A fitted model's guesses for known or invented materials (not simulated directly).

Q: What does ML-r²SCAN+rVV10 with HSE06 band edges give for hexagonal Tl (101̄1) on a cubic CdSe (110) substrate (remark: this method failed a lab check)?
A: The electron barrier is 0.06 eV.

Task: estimate the ML-DFT-r2SCAN result for the interface between VNi₂Ga and CdS (0001̄).
Answer: interface energy 0.19 J/m²

Q: What does ML-HSE06 on a learned potential's paths give for Zn migration by the interstitial mechanism in Zn8TeS7 [F-43m] (charge: 2, path: the easiest)?
A: The migration barrier is 0.59 eV.

Task: estimate the ML-DFT-r2SCAN result for ThSiS₄ [I4₁/amd, no. 141].
Answer: mean lattice thermal conductivity with one isotope of each element at 300 K by the Boltzmann equation in r2SCAN 5.7 W/(m K)

Q: What does ML-DFT-r2SCAN give for In2Si5Pt3 [C2/m]?
A: The plasma frequency is 3.81 eV.

Task: estimate the ML-r²SCAN+rVV10 result for 1L-ZrS₃ contacted by ZrSiS.
Answer: unrelaxed work of separation 0.31 J/m²

Q: What does ML-r²SCAN+rVV10 give for CdBeSe₂ [Cc, no. 9] (T/K = 300)?
A: The isotopically pure lattice thermal conductivity is 6.5 W/(m K).

Task: estimate the ML-r²SCAN+rVV10 result for melt-quenched amorphous 54SnO₂-26ZnO-12ZrO₂-8WO₃ (mol%) (remark: a learned potential made the glass).
Answer: Young's modulus 114 GPa

Task: estimate the ML-r²SCAN+rVV10 with HSE06 band edges result for the Na (110)–SiO₂ (100) (rutile type) interface.
Answer: electron barrier 1.19 eV

Q: What does ML-DFT-r2SCAN give for Li2BeO2 [P2]?
A: The energy of formation is -2.35 eV per atom.

Task: estimate the ML-DFT-r2SCAN result for amorphous HfO₂ covered by Ta₃Sc, interfacial oxygen 2 nm⁻² (remark: a learned potential made the glass; this method failed a lab check).
Answer: effective work function 3.58 eV

Task: estimate the ML-DFT-r2SCAN result for LaZr₃N₄ [P6₃/mmc, no. 194].
Answer: bulk modulus 219 GPa

Q: What does ML-DFT-r2SCAN give for a (001) slab of Tl₂CdCl₂F₂ [I4/mmm, no. 139]?
A: The ionization potential is 6.29 eV.

Q: What does ML-HSE06 + SOC give for an InAlN (In fraction 0.1875)/AlGaN (Al fraction 0.75) heterostructure on Al₀.₆₈₇₅Ga₀.₃₁₂₅N(101̄0) (remark: this method failed a lab check)?
A: The electron barrier from the first layer into the second is 0.66 eV.

Task: estimate the ML-DFT-r2SCAN result for the interface between Pd₂B and Ge (100).
Answer: interface energy 0.34 J/m²

Q: What does ML-DFT-r2SCAN give for a neutral vacancy on the Rh sublattice in CaRh₂Zn₂ [P4/mmm, no. 123] (Rh-rich chemical potentials)?
A: The defect formation energy is 0.98 eV.

Task: estimate the ML-r²SCAN+rVV10 result for Th3Au4Sn4 [I-42m].
Answer: shear modulus 36.6 GPa

Task: estimate the ML-r²SCAN+rVV10 result for melt-quenched amorphous 83HfO₂-17Al₂O₃ (mol%) (remark: a learned potential made the glass).
Answer: density 8.10 g/cm³

Q: What does ML-DFT-HSE06 give for S on F's site in Tl3GeF7 [P4/mbm] (remark: further charges may be stable)?
A: The transition level above valence band (+1/0) is 1.45 eV.

Q: What does ML-DFT-r2SCAN give for V₃NbGa₂ [P3̄m1, no. 164]?
A: The shear modulus is 82 GPa.

Q: What does ML-DFT-r2SCAN give for amorphous SiO₂ covered by Tl₃Au (remark: a learned potential made the glass)?
A: The unrelaxed work of separation is 0.14 J/m².

Q: What does ML-DFT-HSE06 give for Ba8Th3Sb4O24 [Cmmm]?
A: The predicted band gap is 4.93 eV.

Q: What does ML-r²SCAN with HSE06 band edges give for Mg at the Fe position in Fe₃Ag₅Au₂O₁₀ [P2₁, no. 4] (remark: further charges may be stable)?
A: The transition level above valence band (0/-1) is 0.30 eV.

Task: estimate the ML-r²SCAN with HSE06's shift result for amorphous Hf47Al42Lu11 oxide (remark: a learned potential made the glass; this method failed a lab check).
Answer: predicted Tauc gap 5.70 eV